# Learned estimates of DFT results for materials that may not exist (not calculations)

With ML-r²SCAN, we obtain for dysprosium hafnium arsenide (DyHf4As6) (C2/m, no. 12) a density of states at the Fermi energy of 0.221 per eV per atom. Calculations on zirconium indium antimonide (Zr2InSb2) (P4/mbm, no. 127) with ML-r²SCAN yield a dip reflectivity R_dip of 45.8 %. With ML-r²SCAN+rVV10, we obtain for Cs2BaPa2S7 (I4/mmm) an energy offset between the first and second valence bands of 0.006 eV. Calculations on FeZnSi (Amm2) with ML-r²SCAN yield a DOS at E_F of 0.294 per eV per atom. Calculations on Cu2Sr2TeClF2 (P4mm, no. 99) with ML-r²SCAN yield an estimated slope of E_g versus the natural logarithm of volume of -3.54 eV. Calculations on ZnK6Se3N2O13 (P2_1/m, no. 11) with ML-r²SCAN yield an average phonon frequency ⟨ω⟩ of 350 cm-1. Calculations on C18H17N3O (P2_1, no. 4) (at 300 K) with ML-r²SCAN yield a frequency at which the normalised accumulated lattice thermal conductivity reaches 50% of 44.0 cm-1. With ML-r²SCAN, we obtain for the Li-Rh compound Li2Rh (P6_3/mmc, no. 194) a min. plasma freq. of 2.38 eV.